A fitted model's guesses for known or invented materials (not first-principles results)

PtZr2In (P42/n)
functional: ML-r2SCAN
bulk modulus K: 125 GPa

amorphous Si93B7 oxynitride with 18% N
functional: ML-r²SCAN with HSE06's shift
remark: a learned potential made the glass; this method failed a lab check
estimated optical band gap Eg from the Tauc plot: 5.90 eV

Sc2TiIn3 (Cmmm)
functional: ML-r2SCAN
Drude plasma frequency: 3.06 eV

Cu2SnTe2MoSe2 (R3), at a temperature of 300 K
functional: ML-r²SCAN+rVV10
isotopically pure lattice thermal conductivity: 1.62 W/m-K

Gd3MnAlS7 (P63), Al_Mn
functional: ML-r²SCAN with HSE06 band edges
remark: further charges may be stable
(0/-) CTL above the VBM: 2.44 eV

amorphous La35Ga15Te50
functional: ML-r²SCAN+rVV10
remark: a learned potential made the glass
density ρ: 5.94 g/cm³

LuTaO4 (I41/amd), N_O
functional: ML-HSE06
remark: further charges may be stable
(0/-) CTL above the VBM: 2.20 eV

ScFeAuSn (F-43m)
functional: ML-r2SCAN
bulk modulus K: 111 GPa

non-crystalline (SiO2)0.78(Al2O3)0.183(La2O3)0.037
functional: ML-r2SCAN
remark: a learned potential made the glass
formation energy: -3.01 eV per atom

Ir (Fm-3m), dilute limit of Ag doping
functional: ML-r2SCAN
enthalpy of solution from the pure element: 1.61 eV

film of YRh on F-terminated diamond(111)
functional: ML-r²SCAN with HSE06 band edges
remark: this method failed a lab check
electron injection barrier: 0.62 eV

KRbBa2P2 (P-4), (110) surface
functional: ML-r²SCAN+rVV10
surface formation energy: 0.47 J/m^2